A fitted model's guesses for known or invented materials:

With ML-r2SCAN with HSE06's shift, we obtain for amorphous Ag64Ge22Zr9Ti5 oxide (remark: a learned potential made the glass; this method failed a lab check) a predicted Tauc gap of 2.59 eV.
Calculations on amorphous Sb53Ta25Y22 oxynitride with 23% N with an ML model of a learned potential yield a density of 5.90 g/cm³.
Calculations on TaPt3 on a BeTe(110) substrate with ML-r2SCAN yield an interface energy of 1.21 J/m².
Calculations on the PtTe/single-layer ZrS2 contact with ML-r2SCAN+rVV10 yield a unrelaxed work of separation of 0.29 J/m².
Calculations on orthorhombic LiYGeO4 (Pbcn) (at T = 300 K) with ML-r2SCAN yield an isotopically pure lattice thermal conductivity of 5.5 W/(m K).
With ML-HSE06, we obtain for monoclinic PuVO5 (C2/c) a predicted band gap of 2.60 eV.
With ML-r2SCAN with hybrid band edges, we obtain for amorphous Y0.9Mg0.1O1.45 on monolayer WSe2 (remark: a learned potential made the glass; this method failed a lab check) an electron barrier of 2.71 eV.
With ML-r2SCAN+rVV10, we obtain for amorphous W41Fe31Ge28 oxynitride with 50% N (remark: a learned potential made the glass) a density of 6.73 g/cm³.
Calculations on the SrIn2P2(0001) [P6_3/mmc]/CuInSe2(110) [I-42d] heterointerface with ML-r2SCAN+rVV10 with HSE06 band edges yield a valence offset (film less substrate) of 0.53 eV.
Calculations on triclinic LiBrN2·3H2O (P-1) with ML-r2SCAN+rVV10 (remark: without LO-TO splitting) yield a highest zone-center phonon frequency of 3775 cm-1.
With ML-r2SCAN, we obtain for monoclinic Ba3Nd2TlAg3O9(0 1 1) surface (P2_1/m) (from the bulk band edges) (remark: 4f levels left out) an ionization energy of 4.22 eV.
Calculations on tetragonal NaAlSe2(1 0 2) surface (I-42d) (from the bulk band edges) with ML-r2SCAN yield an ionization energy of 6.11 eV.